Surrogate-model predictions

Pm-3m KTaO3(110) with a P-43m Cu3NbSe4(110) overlayer by ML-estimated r2SCAN+rVV10 => W_sep 0.91 J m-2
P-4m2 HgCdTe2(001) [zincblende (100)] with a P4/mmm MnPt(001) overlayer by ML-estimated r2SCAN+rVV10 (remark: this method failed a lab check: work of separation) => W_sep 1.46 J m-2
I41/amd Sn(101) with a P-6m2 WC(10-11) overlayer by ML-estimated r2SCAN+rVV10 => W_sep 2.65 J m-2
CuAu(101)/HfO2(111) (baddeleyite type) interface by ML-estimated r2SCAN+rVV10 (remark: this method failed a lab check: a work of adhesion's change between two substrates) => W_sep 0.89 J m-2
Cmcm ScGe2(010) with a Fm-3m InTe(100) overlayer by ML-estimated r2SCAN+rVV10 => W_sep 1.24 J m-2
P312 SrGeTeO6(11-20) with a P4/mmm FePd(101) overlayer by ML-estimated r2SCAN+rVV10 (remark: this method failed a lab check: work of separation) => W_sep 2.02 J m-2
R3c Ag3AsSe3(11-20) on Pnma SnS(100) by ML-estimated r2SCAN+rVV10 => W_sep 0.4 J m-2
Im-3m Li(111) with a Fm-3m NiSi2(111) overlayer by ML-estimated r2SCAN+rVV10 => W_sep 2.23 J m-2
P6/mmm LaCu2(10-11) with a Pm-3m ScPd3(100) overlayer by ML-estimated r2SCAN+rVV10 => W_sep 3.12 J m-2
Fm-3m PbSe(111) with a P63/mmc Zr3Al3C5(0001) overlayer by ML-estimated r2SCAN+rVV10 (remark: this method failed a lab check: work of separation) => W_sep 1.21 J m-2
Cmcm YSi(111) on Fm-3m NiSi2(110) by ML-estimated r2SCAN+rVV10 => W_sep 2.17 J m-2
V(110)/rhombohedral MoB2-type MoB2(01−12) interface by ML-estimated r2SCAN+rVV10 (remark: this method has passed no lab check, and failed one on pairs that react) => W_sep 5.36 J m-2
C2/c CaAl4O7(100) with a P63/mmc Ti(10-10) overlayer by ML-estimated r2SCAN+rVV10 (remark: this method failed a lab check: work of separation) => W_sep 1.88 J m-2
P4/mmm K2PdCl4(001) with a Fm-3m PbTe(100) overlayer by ML-estimated r2SCAN+rVV10 => W_sep 0.23 J m-2
I4/mcm Nb5Ge3(110) on P-3m1 Pr2O2S(0001) by ML-estimated r2SCAN+rVV10 (remark: this method failed a lab check: work of separation) => W_sep 1.64 J m-2
F-43m BN(110) with a Fm-3m VH2(111) overlayer by ML-estimated r2SCAN+rVV10 (remark: this method failed a lab check: work of separation) => W_sep 1.45 J m-2